Machine-learning estimates, not calculations

HfSiO₄(101) with an YF₃(010) overlayer by ML-predicted r2SCAN+rVV10 → work of separation 1 J/m²
CeO₂(110) with a SiS₂(010) overlayer by ML-predicted r2SCAN+rVV10 → work of separation 0.3 J/m²
Ag₂SiS₃(001) with a Ti₃AlC(100) overlayer by ML-predicted r2SCAN+rVV10 (remark: this method failed a lab check: work of separation) → work of separation 1.8 J/m²
Fm-3m VH2(111) on Pm-3m TbMg(100) by ML-predicted r2SCAN+rVV10 → work of separation 2.5 J/m²
Pnnm CrB4(001) on P4/mmm NbIr(101) by ML-predicted r2SCAN+rVV10 → work of separation 5 J/m²
cubic TaN(100) with a Ti₅Si₄(001) overlayer by ML-predicted r2SCAN+rVV10 → work of separation 2.9 J/m²
P63/m Nb3Se4(11-20) on P4/nmm Ta2Se(001) by ML-predicted r2SCAN+rVV10 → work of separation 0.3 J/m²
LuMg(111) with a Zr₃Al₃C₅(0001) overlayer by ML-predicted r2SCAN+rVV10 → work of separation 2.4 J/m²
Pm-3m ScAl3(110) on Pnma FeB(001) by ML-predicted r2SCAN+rVV10 → work of separation 3 J/m²
SrPd₅(101̄0) with an YGe₃(010) overlayer by ML-predicted r2SCAN+rVV10 → work of separation 3.6 J/m²
Sr-terminated SrHfO₃(101) (orthorhombic perovskite type)/Y(0001) interface by ML-predicted r2SCAN+rVV10 (remark: this method failed a lab check: a work of adhesion's change between two substrates) → work of separation 1.4 J/m²
Ca₄P₂O(001) with a Li₂Te(110) overlayer by ML-predicted r2SCAN+rVV10 → work of separation 0.7 J/m²
BiTaO₄(010) with a V₃B₂(100) overlayer by ML-predicted r2SCAN+rVV10 (remark: this method failed a lab check: work of separation) → work of separation 2.3 J/m²
GaF₃(0001) with a CuAl₂(110) overlayer by ML-predicted r2SCAN+rVV10 (remark: this method failed a lab check: work of separation) → work of separation 1.9 J/m²
TcP₃(100) with a CuSe₂(010) overlayer by ML-predicted r2SCAN+rVV10 (remark: this method failed a lab check: work of separation) → work of separation 1.4 J/m²
LaMg₃(110) with a LuRh₂(110) overlayer by ML-predicted r2SCAN+rVV10 → work of separation 3.3 J/m²